Estimated by a model fitted to DFT

Crystal, Space group, System, Functional, Remark, Result
monoclinic ZrO2, P21/c, nearest-neighbour configuration of one Al atom in place of a host Zr atom and the Ta-on-Zr substitution, surrogate HSE06, -, E_B (neutral) 4 eV
bulk 2H-MoS2, -, interstitial N in the first coordination shell of substitutional Zn on the Mo site, estimated HSE06, -, pair binding energy at total charge -1 1.51 eV
wurtzite AlN, P63mc, first-neighbour pair formed by one Mn atom in place of a host Al atom and substitutional Si on the N site, ML-estimated HSE06, -, binding energy (positive if they attract) (between neutral defects) 1.73 eV
WSe2, -, "+1 state of the Pt interstitial, bulk 2H", ML-estimated r2SCAN, -, migration energy 0.97 eV
rhombohedral LaAlO3, R-3c, complex of Cl at an interstitial site and interstitial Be at nearest-neighbour separation, surrogate HSE06, -, pair binding energy for a Fermi level at the valence band's top -0.23 eV
α-quartz SiO2, -, interstitial P atom in charge state +3, estimated HSE06, -, migration barrier 1.21 eV
Al2O3, C2/m, "Se(O) diffusing via V(O) in the 0 charge state, θ-phase", ML-estimated HSE06, -, migration barrier 4.43 eV
TiO2, P42/mnm, "-1 state of interstitially diffusing F, rutile", ML-predicted r2SCAN, -, kinetic barrier to long-range diffusion 0.65 eV
rutile GeO2, -, Cl_O-Y_Ge pair, surrogate HSE06, -, binding energy (positive if they attract) (Cl_O(+1) + Y_Ge(0) → Cl_O–Y_Ge(+1)) 0.46 eV
wurtzite GaN, -, F_i defect with one S atom in place of a host N atom as its nearest neighbour, ML-estimated HSE06, -, Fermi-level-dependent binding energy at mid-gap 0.67 eV
bixbyite In2O3, -, complex of a single Ca atom replacing In and S substituting for O at nearest-neighbour separation, surrogate HSE06, shallow levels aren't counted, "+3/+1 level, VBM-referenced 1.34 eV"
zinc-blende SiGe, F-43m, "nearest-neighbor pair of a H atom at an interstitial site and Ru at a Si site, an ordered alloy", ML-HSE06, shallow levels aren't counted, E(0/-1) − E_VBM 0.79 eV